These calculated values have been blurred a little, so none is exact

Task: estimate the approximate hybrid DFT (HSE06) result for molybdenum diffusing interstitially in aluminium nitride (q=+2, unpaired electrons: 2).
Answer: E_mig within the (0 0 1) plane 2.2 eV